# Values estimated by a neural network for real and hypothetical materials

We ran ML-r2SCAN+rVV10 on the neutral Va_Te defect in BaMg8Tl2SnTe11S [P-1] (Te-rich growth conditions) and found that its formation energy is 1.84 eV. We ran ML-r2SCAN+rVV10 on the neutral Va_S defect in beryllium silver tungsten sulfide Be2Ag2W2S9 [P1] (S-rich growth conditions) and found that its formation energy is 2.10 eV. When the neutral Va_W defect in hafnium titanium tungsten oxide Hf4TiW2O16 [P4212] (W-rich growth conditions) is calculated with ML-r²SCAN, the formation energy is 14.87 eV. We ran ML-r²SCAN on the neutral Va_Nb defect in intermetallic NbPd3 [Pm-3m] (Nb-rich growth conditions) and found that its formation energy is 0.06 eV. When the neutral Va_Zn defect in intermetallic Y6Pd2Zn [Immm] (Zn-rich growth conditions) is calculated with ML-PBEsol, the formation energy is 1.53 eV. When the neutral Va_Tc defect in Tc5Ge3B [P63/mcm] (Tc-rich growth conditions) is calculated with ML-r²SCAN, the formation energy is 0.53 eV. When the neutral Va_O defect in Si3O6Br [C2/m] (O-rich growth conditions) is calculated with ML-r²SCAN, the formation energy is 3.77 eV. When the neutral Va_O defect in Sr2GeO3 [Pbca] (O-rich growth conditions) is calculated with ML-r²SCAN, the formation energy is 4.88 eV. We ran ML-r²SCAN on a neutral Te vacancy in La2Te [P2] (Te-rich) and found that its formation energy is 4.50 eV. We ran ML-r²SCAN on the neutral Va_Mg defect in hafnium thulium magnesium nitride HfTmMgN [Cmcm] (Mg-rich growth conditions) and found that its formation energy is 1.59 eV. When the neutral Va_Cu defect in copper yttrium selenide CuYSe2 [I-42d] (Cu-rich growth conditions) is calculated with ML-r²SCAN, the formation energy is 0.16 eV. We ran ML-r²SCAN on the neutral Va_Cr defect in thulium chromium germanide TmCrGe [P-62m] (Cr-rich growth conditions) and found that its formation energy is 1.05 eV.